Estimated by a model fitted to DFT

A single La atom replacing Si paired with a single Sb atom replacing Si at nearest-neighbour distance in silicon was studied in ML-predicted HSE06, where its binding energy for La_Si(0) + Sb_Si(+1) → La_Si–Sb_Si(+1) equals 0.29 eV.
Within estimated HSE06, a complex of B at a Ga site and a F_i interstitial in InGaZnO4 (P2/m) (an ordered alloy) is found to have a binding energy (positive if they attract) (B_Ga(0) + F_i(-1) → B_Ga–F_i(-1)) of 0.26 eV.
Within ML-predicted HSE06, the nearest-neighbour configuration of Sc at a site normally held by Si and one O atom in place of a host N atom in β-Si3N4 is found to have a charge-conserving binding energy for O_N(+1) + Sc_Si(-1) → O_N–Sc_Si(0) of 1.61 eV.
The Sn_Si substitutional defect adjacent to the Ge_Si substitutional defect in 4H-SiC was studied in ML-estimated HSE06, where its stabilization energy of the pair in Ge_Si(0) + Sn_Si(0) → Ge_Si–Sn_Si(0) equals -0.08 eV.
Within estimated HSE06, the first-neighbour pair formed by a single Cl interstitial and Al occupying one B site in BN (F-43m) is found to have a complex binding energy, Al_B(0) + Cl_i(0) → Al_B–Cl_i(0) of 0.49 eV.
A nearest-neighbor pair of a V_Zr vacancy and Y in place of one Zr atom in monoclinic ZrO2 was studied in ML-estimated HSE06, where its charge-conserving binding energy for Y_Zr(-1) + v_Zr(-4) → Y_Zr–v_Zr(-5) equals -0.5 eV.
Within ML-HSE06, a Zn_Mo substitution beside W at a Mo site in molybdenite (MoS2) (P63/mmc) is found to have a binding energy in the neutral charge state of -0.02 eV.
Within ML-HSE06, Ti substituting for Si adjacent to Mo occupying one Si site in hafnon, HfSiO4 is found to have a binding energy at E_F = the valence band's top of -0.19 eV.
B on W's site next to Cl on S's site in 2H-WS2 (P63/mmc) was studied in ML-predicted HSE06, where its binding energy (positive if they attract) (between neutral defects) equals 2.14 eV.
Within surrogate HSE06, the first-neighbour pair formed by the Co_i defect and one In atom in place of a host Ga atom in zinc-blende GaSb is found to have a binding energy (positive if they attract) (In_Ga(0) + Co_i(+1) → In_Ga–Co_i(+1)) of 0.01 eV.
The Ti_Zr substitutional defect directly beside Mg occupying one Hf site in HfZrO4 (Pc) (an ordered alloy) was studied in ML-predicted HSE06, where its fixed-charge binding energy for Mg_Hf(+1) + Ti_Zr(+1) → Mg_Hf–Ti_Zr(+2) equals 0.26 eV.
The first-neighbour pair formed by Ga on the Si sublattice and Fe at a site normally held by Si in alpha-quartz SiO2 was studied in ML-HSE06, where its reaction energy gain for Fe_Si(+1) + Ga_Si(0) → Fe_Si–Ga_Si(+1) equals 0.6 eV.
Mn on Sn's site next to interstitial H in rutile SnO2 was studied in ML-estimated HSE06, where its equilibrium binding energy at mid-gap equals 0.18 eV.
Within ML-estimated HSE06, a complex of C in place of one O atom and a Na atom occupying a Hf site in ferroelectric orthorhombic HfO2 is found to have a pair binding energy (C_O(+1) + Na_Hf(-3) → C_O–Na_Hf(-2)) of 1.29 eV.
Within ML-estimated HSE06, a Mn atom at an interstitial site beside Cl substituting for O in rutile (TiO2) is found to have a binding energy of the neutral pair of -0.01 eV.
A nearest-neighbor pair of substitutional tin on the aluminum sublattice and a Li_Al substitution in α-Al2O3 was studied in ML-estimated HSE06, where its binding energy (positive if they attract) (Li_Al(-1) + Sn_Al(+1) → Li_Al–Sn_Al(0)) equals 0.8 eV.
Within ML-HSE06, one O atom in an interstitial position next to Bi on the Ge sublattice in alpha-Ge is found to have a binding energy (positive if they attract) (between neutral defects) of 0.01 eV.
Within ML-predicted HSE06, the Al monovacancy directly beside Ag occupying one Al site in wurtzite AlN is found to have a binding energy of the -1 complex of 0.76 eV.
Within surrogate HSE06, the 1NN complex of Zr on the Ga sublattice with B substituting for Ga in hexagonal GaN is found to have an equilibrium binding energy at the conduction band's bottom of 0.16 eV.
Within estimated HSE06, an extra, interstitial Cu atom next to a N_i interstitial in zinc-blende ZnSe is found to have a binding energy (positive if they attract) (Cu_i(+1) + N_i(-1) → Cu_i–N_i(0)) of 0.99 eV.
A single Ag atom replacing Ga next to the Ga vacancy in β-Ga2O3 was studied in estimated HSE06, where its binding energy (positive if they attract) (Ag_Ga(-2) + v_Ga(-2) → Ag_Ga–v_Ga(-4)) equals -0.62 eV.
Within ML-estimated HSE06, Lu on the Ca sublattice and Te occupying one F site on neighbouring sites in fluorite CaF2 is found to have a binding energy (positive if they attract) (Lu_Ca(+1) + Te_F(+5) → Lu_Ca–Te_F(+6)) of -1.5 eV.
A complex of calcium substituting for zirconium and molybdenum on the zirconium site in zircon, ZrSiO4 was studied in ML-HSE06, where its binding energy (positive if they attract) (Fermi level at the valence band's top) equals -0.14 eV.
Within surrogate HSE06, Ca substituting for In and a single Zn atom replacing In side by side in bixbyite In2O3 is found to have a pair binding energy at total charge -1 of 0.36 eV.